Rough figures, taken from calculations and perturbed at random

Compound  System  Method  Remark  Migration barrier (in all three dimensions) [eV]
monoclinic hafnium(IV) oxide  migration of the iron interstitial, q = +3, unpaired electrons: 3  approximate r2SCAN  If the spin changes on the way, to 5 unpaired electrons, the barrier in r2SCAN could be as low as 3.09 eV; If the spin changes on the way, to 5 unpaired electrons, the barrier in HSE06 could be as low as 2.86 eV  3.83